Estimates, from a fitted model

Columns: ML-estimated Debye temperature Θ_D [K]; ML-estimated heat of formation [eV/atom]; ML-estimated melting point T_m [K]; ML-estimated bulk modulus [GPa]; ML-estimated Young modulus [GPa]
Cu4MgTm: 295 -0.24 1183 100 115
Ba2MgSe3: 215 -2.05 1619 42 56
CdGd4S7: 265 -2.04 1741 79 83
Zn3As1.99S0.01: 266 -0.26 1274 64 74
PtInRu5: 328 -0.03 1755 250 253
LaMn6SiIr4: 314 -0.49 1779 160 200
Rh3Yb: 274 -0.47 1782 180 182
LaPd2P1.7Ge0.3: 296 -1.03 1657 120 140
CuBa2S3: 250 -1.74 1457 50 63
ZrHf4As12 [Im-3]: 329 -0.78 1679 110 160
P2S3: 226 -0.25 576 14 27.0
Sn0.07In0.93Te: 164 -0.39 873 32 40.4
Co4Y3Ge13: 354 -0.45 1189 110 142
Hg1.91Y2.09: 210 -0.60 1586 72 83
Ti2FeTe: 328 -0.49 1601 110 133
Fe3TbB2: 482 -0.38 1892 170 239